Compound, Symmetry, Method, Birefringence at 589 nm
NiGaF5, "C2/c, #15", ML-r2SCAN+U shifted to the HSE06 gap, 0.0194
LaSe2H2Br, "Pmmn, #59", ML-r2SCAN shifted to the HSE06 gap, 0.099
Al4SnO7, "Pmn21, #31", ML-r2SCAN shifted to the HSE06 gap, 0.048
RbKNa2Br4, P2/m, ML-r2SCAN shifted to the HSE06 gap with spin–orbit coupling, 0.0050
Rb2TiBr2Cl4, I4/mmm, ML-r2SCAN+rVV10 shifted to the HSE06 gap, 0.077
AuSnLaF9, "Amm2, #38", ML-r2SCAN shifted to the HSE06 gap with spin–orbit coupling, 0.094
ZrFeO3, "R-3, #148", ML-r2SCAN+U shifted to the HSE06 gap, 0.092
La2TeI4, R-3m, ML-r2SCAN shifted to the HSE06 gap, 0.078
ZnScNaCl6, "P-31c, #163", ML-r2SCAN+rVV10 shifted to the HSE06 gap, 0.042
Tl3As5O14, "P31m, #157", ML-r2SCAN shifted to the HSE06 gap, 0.029
CuSiO3, Pbca, ML-r2SCAN+U shifted to the HSE06 gap, 0.119
AgMg2WO6, P21/c, ML-r2SCAN shifted to the HSE06 gap, 1.10
C4H16Cl6As2Sn, "Pnnm, #58", ML-r2SCAN+rVV10 shifted to the HSE06 gap, 0.038
CdSb2F8, "C2/m, #12", ML-r2SCAN+rVV10 shifted to the HSE06 gap, 0.084
Ir2Cs3Br9, "R-3c, #167", ML-r2SCAN+rVV10 shifted to the HSE06 gap, 0.040
K3PuO6H2, "Fdd2, #43", ML-r2SCAN shifted to the HSE06 gap, 0.070
BaZnF6, C2/m, ML-r2SCAN shifted to the HSE06 gap, 1.30
CsMnO(InO3), R-3m, ML-r2SCAN+U shifted to the HSE06 gap, 0.194
MoLaCa2O6, "P-1, #2", ML-r2SCAN+U shifted to the HSE06 gap, 0.164
Mo2LiFr3O8, "P-3m1, #164", ML-r2SCAN shifted to the HSE06 gap, 0.029
SrZn2As2, I4/mmm, ML-r2SCAN shifted to the HSE06 gap, 0.32
UAmNa2O6, "P21/c, #14", ML-r2SCAN shifted to the HSE06 gap, 0.079
LiK2Br5, Cmcm, ML-r2SCAN+rVV10 shifted to the HSE06 gap, 1.35
Ga2(SeO4)3 (gallium selenate), "R-3, #148", ML-r2SCAN shifted to the HSE06 gap, 0.0040